Surrogate-model predictions

| Compound | Theory | Work of separation W_sep [J m-2] |
|---|---|---|
| Ta2Ni(101)/CuAl(001) stack | ML-predicted r²SCAN+rVV10 | 4.41 |
| Co2FeAl(110)/V3Sb(110) stack | ML-predicted r²SCAN+rVV10 | 5.02 |
| β-Co(100)/V(100) stack | ML-predicted r²SCAN+rVV10 | 4.54 |
| Pt(110)/CuS2(100) stack | ML-predicted r²SCAN+rVV10 | 2.19 |